To the reader: each result here is what a machine-learned model estimates the named functional would give, not a calculation or measurement. Some random noise has been added.

The short answer is that the ML-r²SCAN interface segregation energy (lowest-energy interface site minus semiconductor bulk site) for one Cr atom in an interstitial position where Cu2As meets Si(001) (remark: an idealized interface) is -1.0 eV.
With the ML-r2SCAN+rVV10 functional, the relaxed work of separation (cost per unit area of detaching the film, with the impurity on the more favourable face) for HfN(110) covered first with H at an areal density of 4.6 nm^-2 and then with W(110) (remark: this method has passed no lab check, and failed one on pairs that react) works out to about 3.2 J/m².
For the relaxed adhesion energy (work per area to split the interface, minimized over which surface keeps the impurity) of Al3Sc(111) on TiSi(001) with a sheet density of 9.2e14 Cl atoms per cm² trapped beneath the film (remark: this method has passed no lab check, and failed one on pairs that react), ML-r2SCAN+rVV10 yields about 0.9 J/m².
Density functional theory with ML-HSE puts the interstitial binding energy (relative to the existing neutral cluster and a distant neutral interstitial, positive if bound) for an extra Zr atom between lattice sites bound to a vacancy with one In on neighbouring lattice sites in diamond-cubic Ge (Fd-3m) at 2.53 eV.
As for a vacancy–Ta defect pair (Va$_{Ge}$–Ta$_{Ge}$) in zinc-blende Si$_{0.5}$Ge$_{0.5}$ (alloy in an ordered configuration), the E$_{bind}$ (positive means attraction) for neutral pair from neutral constituents with ML-HSE comes out at 3.0 eV.
For a film of Ru(0001) on β-silicon nitride-type Si3N4(10-10) with 9.1e14 F atoms per square centimetre at the interface (remark: not checked against measurements), the relaxed separation energy per unit area at the ML-r²SCAN level of theory is 1.28 J/m².
For reference, the ML-HSE pair binding energy (neutral defects, energy cost of separating the pair) for a Nb–N defect pair (Nb$_{i}$–N$_{Te}$) in zinc-blende CdTe (F-43m) is 3.5 eV.
For the vacancy-lithium pair (VO–LiSn) in rutile stannic oxide, we find the ML-HSE binding energy of the complex (> 0 is attractive) for neutral defects to be 4.4 eV.
The dopant segregation energy (positive if the dopant prefers the semiconductor interior to every interface site) obtained with ML-r²SCAN for Al on the Si sublattice at the plane of contact between VCoSi and Si(111) (remark: an idealized interface) is -1.76 eV.
For the segregation energy per dopant atom of Ga occupying one Si site at the interface that Si(111) forms with Nb3In (remark: an idealized interface), ML-r²SCAN yields -0.8 eV.
System: an overlayer of La(111) on B-terminated ZrB2(0001) with P at 0.71 monolayer coverage at the buried interface (remark: not checked against measurements); functional: ML-r²SCAN; relaxed work of separation (cost per unit area of detaching the film, with the impurity on the more favourable face): about 2.24 J/m².
The interface segregation energy (referenced to the dopant inside the semiconductor, negative if the best interface site attracts it) that ML-r²SCAN assigns to interstitial N at the interface that Si(001) forms with Re (hcp) (remark: an idealized interface) is -2.3 eV.
The entry for tellurium replacing nitrogen next to hydrogen replacing nitrogen (Te_N–H_N) in AlN records the ML-HSE binding energy (positive if they attract) (between neutral defects) as 3.3 eV.
The short answer is that the ML-r²SCAN best-site segregation energy for Te on a host lattice site placed at the TiAl2-on-Ge(001) interface (remark: an idealized interface) is -2.47 eV.
Using ML-HSE, we find that the pairing energy for neutral pair from neutral constituents (positive = bound) for a nearest-neighbor S_i–B_i pair in Ge is 1.2 eV.
In this work, the interfacial segregation energy for interstitial Pd in the interfacial region of amorphous Zr0.9Y0.1O1.95/Si(001) (remark: an idealized interface; a learned potential made the glass) at the ML-r²SCAN level is -0.75 eV.
For the E_bind for neutral defects (> 0 is attractive) for a complex of an arsenic-on-oxygen substitution and a vanadium-on-indium substitution in bixbyite In₂O₃, the ML-HSE value is 1.6 eV.
The value we adopt for the ML-HSE binding energy for neutral defects (isolated defects minus complex) of Mg on Si's site next to interstitial Fe in diamond cubic Si (Fd-3m) is about 2.00 eV.
